Machine-learning estimates, not calculations

Pd(001)/OsB$_2$(110) was studied in ML-r2SCAN+rVV10 (remark: this method has passed no lab check, and failed one on pairs that react), where its interface separation energy equals 4.09 J m⁻².
cubic BeS(110) covered by rhombohedral CuInO$_2$(11$\bar{2}$0) was studied in ML-r2SCAN+rVV10, where its work of separation per unit area equals 1.43 J m⁻².
Tl(0001)/C-terminated Ti$_3$AlC(111) was studied in ML-r2SCAN+rVV10 (remark: this method has passed no lab check, and failed one on pairs that react), where its interface separation energy equals 1.69 J m⁻².
Within ML-r2SCAN+rVV10, monoclinic Pt$_6$Si$_5$(001) covered by pyrochlore Bi$_2$Ru$_2$O$_7$(111) is found to have a work of separation per unit area of 2.97 J m⁻².
Within ML-r2SCAN+rVV10, cubic MgAg(110) covered by Td-WTe$_2$(001) is found to have a work of separation per unit area of 0.78 J m⁻².
trigonal HfS$_2$(0001) covered by monoclinic MgV$_2$O$_6$(001) was studied in ML-r2SCAN+rVV10, where its work of separation per unit area equals 0.26 J m⁻².
Within ML-r2SCAN+rVV10, cubic CsBr(110) covered by trigonal MgCl$_2$(0001) is found to have a work of separation per unit area of 0.18 J m⁻².
Within ML-r2SCAN+rVV10, L12 HfIr$_3$(111) covered by tetragonal Mo$_5$Ge$_3$(101) is found to have a work of separation per unit area of 4.7 J m⁻².
monoclinic SrAl$_4$O$_7$(110) covered by tetragonal LaOCl(001) was studied in ML-r2SCAN+rVV10, where its work of separation per unit area equals 0.44 J m⁻².
bcc Ta(111) covered by L12 Ni$_3$Si(111) was studied in ML-r2SCAN+rVV10, where its work of separation per unit area equals 4.97 J m⁻².
Within ML-r2SCAN+rVV10, hexagonal LiPd(10$\bar{1}$1) covered by β-Ta$_2$N(10$\bar{1}$0) is found to have a work of separation per unit area of 2.93 J m⁻².
Pm-3m VIr3(110) on Pm-3m VTc(110) was studied in ML-r2SCAN+rVV10, where its work of separation per unit area equals 5.57 J m⁻².
Within ML-r2SCAN+rVV10, tetragonal InGaAs$_2$(100) [zincblende (110)] covered by L12 Ni$_3$Si(100) (remark: this method failed a lab check: work of separation) is found to have a work of separation per unit area of 3.15 J m⁻².
Ni(001)/TaB(111) was studied in ML-r2SCAN+rVV10 (remark: this method has passed no lab check, and failed one on pairs that react), where its interface separation energy equals 4.68 J m⁻².
Within ML-r2SCAN+rVV10, β-W(110) covered by D0a TaNi$_3$(001) is found to have a work of separation per unit area of 5.03 J m⁻².
hexagonal CrSb(10$\bar{1}$0) covered by cubic HoTe(100) was studied in ML-r2SCAN+rVV10, where its work of separation per unit area equals 0.92 J m⁻².